Surrogate-model predictions

{"compound": "Fm-3m NaBr(100) on Pnma LaAsTe(101)", "method": "ML-r2SCAN+rVV10", "interfacial work of separation [J m-2]": 0.37}